Output of a DFT surrogate for materials that may not exist

We ran ML-r2SCAN meta-GGA on Au3Ag3Ge4Si6P12 (11-20) in R3m and found that its ionization energy is 5.1 eV. We ran ML-r2SCAN+rVV10 with HSE06 band edges on the W(110)/monolayer ZrS3 junction (remark: this method failed a lab check) and found that its n-type Schottky barrier height is 0.0 eV. We ran ML-r2SCAN+rVV10 on SiC(111)B (F-43m)/NaBiO3(0001) (R-3) (remark: this method failed a lab check) and found that its work per unit area to separate the interface into two free surfaces is 3.3 J m-2. When a-In26Si74 is calculated with ML-r2SCAN meta-GGA (remark: a learned potential made the glass), the DC dielectric constant is 18. When In0.125Al0.0625Ga0.8125As/In0.125Al0.875As on InP(001) is calculated with ML-HSE06 + SOC (remark: this method failed a lab check), the VBM of In0.125Al0.0625Ga0.8125As relative to In0.125Al0.875As is 0.5 eV. We ran ML-RPBE on the (100) surface of La3YB2Pt6Au4 in C2/c and found that its γ_surf is 0.8 J m-2. We ran ML-r2SCAN meta-GGA on Li2Zn6Si3Ni3Ag4O18 in P1 and found that its predicted bandgap energy is 0.9 eV. When the point defect Cr_i in CrScK2O4 in P2/m (in the growth that favours it most) is calculated with ML-r2SCAN with HSE06 band edges (remark: further charges may be stable), the formation energy ΔE_f with the Fermi level at the center of the bandgap is 4.3 eV. When a dilute Ba impurity in iridium (Ir) in Fm-3m is calculated with ML-r2SCAN meta-GGA, the dissolution energy from the elemental solute is 5.5 eV. We ran ML-r2SCAN+U+rVV10 on NiKI3 (11-20) in P63/mmc (from the bulk band edges) and found that its ionization energy is 5.9 eV. We ran ML-r2SCAN meta-GGA on a-SiO2/(La,Sc)O_x/a-HfO2 (La:Sc = 75:25 in the interlayer) (remark: a learned potential made the glass; this method failed a lab check; the HfO2 is largely crystalline) and found that its gate threshold voltage shift is -0.54 V. When Ta6Gd7Ba7O33 in P-3m1 is calculated with ML-HSE06 hybrid DFT, the predicted bandgap energy is 0.0 eV. When amorphous 44.9Ga2O3·42SnO2·13HfO2 is calculated with ML-r2SCAN with HSE06's shift (remark: a learned potential made the glass; this method failed a lab check), the predicted optical band gap (Tauc) is 3.1 eV. When TiSi on AlN(10-10) is calculated with ML-r2SCAN with HSE06 band edges (remark: this method failed a lab check), the n-type Schottky barrier height is 2.5 eV. When CsHg2Br4 in P-1 is calculated with ML-r2SCAN+rVV10, the effective mass of electrons is 0.8 m_e. We ran ML-r2SCAN+rVV10 on a film of K(110) on Nb-ended NbB2(0001) (aluminium diboride type) (remark: this method failed a lab check) and found that its reversible work per unit area to separate the interface into two free surfaces is 1.1 J m-2. We ran ML-r2SCAN+rVV10 on Sn2ZrSe6 in C2/c and found that its elastic shear modulus is 13 GPa. When P63/mmc NbSe2(0001) on I-4 ZnAl2Se4(100) is calculated with ML-r2SCAN+rVV10 with HSE06 band edges (remark: this method failed a lab check), the n-type Schottky barrier height is 1.4 eV. When LuMg(110) (Pm-3m)/Au(110) (Fm-3m) is calculated with ML-r2SCAN+rVV10 (remark: this method failed a lab check), the work per unit area to separate the interface into two free surfaces is 3.7 J m-2. We ran ML-r2SCAN+rVV10 on amorphous 53.2Al2O3·41.3SiO2·5.6Na2O (remark: a learned potential made the glass) and found that its ρ is 2.8 g cm⁻³. We ran ML-r2SCAN+rVV10 on SnLi4Se4 in Pnma and found that its total (electronic + ionic) dielectric constant is 10. We ran ML-r2SCAN meta-GGA on green phase CuTm2BaO5 and found that its effective mass of electrons is 15 m_e. When 6H-WCr2Ba3O9 (10-10) in P63/mmc (from the bulk band edges) is calculated with ML-r2SCAN+U, the ionization energy is 4.2 eV. We ran ML-r2SCAN+U on TiBaZnO4 in Imma (at 300 K) and found that its lattice thermal conductivity κ_l in the absence of isotopic disorder is 2.3 W m⁻¹ K⁻¹.